Estimated by a model fitted to DFT

Q: What does ML-predicted r2SCAN+rVV10 give for Os(0001) on a V-terminated aluminium diboride-structured VB₂(0001) substrate (remark: this method has passed no lab check, and failed one on pairs that react)?
A: The work of separation is 6.11 J/m².

Q: What does ML-predicted r2SCAN+rVV10 give for RbLuO₂(0001) [R3̄m] covered by Ti₃AlC₂(0001) [P6₃/mmc] (remark: this method failed a lab check: work of separation)?
A: The work of separation is 0.51 J/m².

Q: What does ML-predicted r2SCAN+rVV10 give for P-3m1 Sb2Te(0001) on P63/mmc Ta4AlC3(0001)?
A: The work of separation is 1.83 J/m².

Q: What does ML-predicted r2SCAN+rVV10 give for Al₃Sc(111) on a V-terminated cubic perovskite-structured SrVO₃(001) substrate (remark: this method has passed no lab check, and failed one on pairs that react)?
A: The work of separation is 1.94 J/m².

Task: estimate the ML-predicted r2SCAN+rVV10 result for Pnma ZrGe(001) on P-6m2 WC(10-10).
Answer: work of separation 2.84 J/m²

Task: estimate the ML-predicted r2SCAN+rVV10 result for Fm-3m Na2O(110) on R-3m KPrO2(10-14).
Answer: work of separation 0.78 J/m²

Q: What does ML-predicted r2SCAN+rVV10 give for Ta₂GaC(0001) [P6₃/mmc] covered by Tm(101̄0) [P6₃/mmc]?
A: The work of separation is 3.7 J/m².

Q: What does ML-predicted r2SCAN+rVV10 give for Al₄CO₄(110) [Cmc2₁] covered by YRh₂(111) [Fd3̄m] (remark: this method failed a lab check: work of separation)?
A: The work of separation is 2 J/m².

Q: What does ML-predicted r2SCAN+rVV10 give for Ni(111) on a molybdenum disilicide-structured MoSi₂(101) substrate (remark: this method has passed no lab check, and failed one on pairs that react)?
A: The work of separation is 4.47 J/m².

Task: estimate the ML-predicted r2SCAN+rVV10 result for Al(001) on a BaO-terminated cubic perovskite-structured BaSnO₃(001) substrate (remark: this method failed a lab check: a work of adhesion's change between two substrates).
Answer: work of separation 1.08 J/m²

Q: What does ML-predicted r2SCAN+rVV10 give for Ac(100) [Fm3̄m] covered by Y₃Ge₅(011) [Fdd2]?
A: The work of separation is 2.39 J/m².

Q: What does ML-predicted r2SCAN+rVV10 give for P63mc MoN(10-11) on Im-3m W(110)?
A: The work of separation is 5.24 J/m².